Estimated by a model fitted to DFT

{"formula": "bixbyite In2O3", "case": "Si at a site normally held by O next to substitutional Fe on the In site", "xc": "ML-estimated HSE06", "binding energy with pair and constituents neutral [eV]": 1.3}
{"formula": "hexagonal GaN", "case": "V_Ga-Be_i complex", "xc": "estimated HSE06", "binding energy associated with v_Ga(-1) + Be_i(+2) → v_Ga–Be_i(+1) [eV]": 3.5}
{"formula": "2H-WSe2", "case": "Ta_W-Ti_W pair", "xc": "surrogate HSE06", "binding energy (positive if they attract) (Fermi level at the valence band's top) [eV]": 0.09}
{"formula": "α-Al2O3", "case": "Be-on-Al substitution with the F_O substitutional defect as its nearest neighbour", "xc": "ML-predicted HSE06", "binding energy (positive if they attract) (Be_Al(-1) + F_O(+1) → Be_Al–F_O(0)) [eV]": 1.02}
{"formula": "zinc-blende ZnS", "case": "N_S-V_S complex", "xc": "ML-estimated HSE06", "charge-neutral pair binding energy [eV]": 1.57}
{"formula": "polar orthorhombic HfO2", "case": "yttrium on the hafnium site beside rhenium substituting for hafnium", "xc": "ML-HSE06", "binding energy for E_F pinned at the host's own trapped hole's level [eV]": 0.17}
{"formula": "zincblende Si0.5Ge0.5", "case": "complex of boron on the silicon site and vanadium in an interstitial position, atomically ordered alloy", "xc": "estimated DFT-HSE06", "Eb (B_Si (q = -1) + vanadium_i (q = +2) → (B_Si-vanadium_i) (q = +1), positive if bound) [eV]": 0.9}
{"formula": "CuAu-type InGaAs2", "case": "complex of a missing As atom and a vacant Ga site, an ordered alloy", "xc": "ML-predicted HSE06", "fixed-charge binding energy for v_As(+1) + v_Ga(-1) → v_As–v_Ga(0) [eV]": 1.61}